Surrogate-model predictions

With ML-estimated r2SCAN+rVV10, we obtain for Ti(0001) on top of HfN(001) (remark: this method has passed no lab check, and failed one on pairs that react) a work of separation of 3.64 J/m².
With ML-estimated r2SCAN+rVV10, we obtain for the YP(100)/Al4C3(0001) interface (remark: this method failed a lab check: work of separation) a work of separation of 0.86 J/m².
With ML-estimated r2SCAN+rVV10, we obtain for the Nb3Ge(110)/CuBS2(101) interface (remark: this method failed a lab check: work of separation) a work of separation of 3.22 J/m².
Calculations on the Sb2Te(0001)/Gd2BiO2(001) interface with ML-estimated r2SCAN+rVV10 yield a work of separation of 1.86 J/m².
With ML-estimated r2SCAN+rVV10, we obtain for the TiIr3(110)/InTe(111) interface a work of separation of 2.69 J/m².
With ML-estimated r2SCAN+rVV10, we obtain for the CaMg2N2(10-11)/K2PdCl4(001) interface a work of separation of 0.58 J/m².
With ML-estimated r2SCAN+rVV10, we obtain for the Ag3Sn(001)/Ba3W2O9(11-20) interface (remark: this method failed a lab check: work of separation) a work of separation of 0.61 J/m².
With ML-estimated r2SCAN+rVV10, we obtain for the hexagonal La(0001)/BaSnF6(11-20) interface (remark: this method failed a lab check: work of separation) a work of separation of 3.41 J/m².
With ML-estimated r2SCAN+rVV10, we obtain for the Ni2B(110)/Ta2N(11-2-1) interface a work of separation of 4.27 J/m².
With ML-estimated r2SCAN+rVV10, we obtain for the cubic ZrO2(111)/CaSO4(001) interface a work of separation of 0.78 J/m².
With ML-estimated r2SCAN+rVV10, we obtain for the LaSe(100)/AlSb(100) interface (remark: this method failed a lab check: work of separation) a work of separation of 1.32 J/m².
With ML-estimated r2SCAN+rVV10, we obtain for the Co2MnGe(100)/SrMg(100) interface a work of separation of 3.19 J/m².